Estimates for ideal, clean interfaces

NdB6(111)/PrB6(111)
functional: ML-r2SCAN+rVV10
separation work: 2.88 J/m2

Im-3m Cs(110) on Fm-3m ZrO2(110)
functional: ML-r2SCAN+rVV10
remark: this method failed a lab check: work of separation
separation work: 0.53 J/m2

YCo5(0001)/CsAu(110)
functional: ML-r2SCAN+rVV10
remark: this method failed a lab check: work of separation
separation work: 1.49 J/m2

Ba3Nb2O8(0001)/Ca2Pt3O8(0001)
functional: ML-r2SCAN+rVV10
separation work: 1.93 J/m2